Estimated by a model fitted to DFT

| Compound | Symmetry | Case | Functional | Migration barrier [eV] |
|---|---|---|---|---|
| SiC | F-43m | interstitial Sc (Sc_i) diffusion, 3C, triply positive | ML-r²SCAN | 2.95 |